crystal, theory, remark, result
"AgTaO3/Ba0.5Ca0.5HfO3 heterojunction, pseudomorphic on PrScO3(001)", an ML model of a dielectric-dependent hybrid + spin-orbit coupling, this method failed a lab check, valence band step from Ba0.5Ca0.5HfO3 to AgTaO3 1.0 eV
"PbTiO3/PbTi0.25Ge0.75O3 heterojunction, pseudomorphic on CaZr0.75Ti0.25O3(001)", an ML model of a dielectric-dependent hybrid + spin-orbit coupling, this method failed a lab check, valence band step from PbTi0.25Ge0.75O3 to PbTiO3 0.2 eV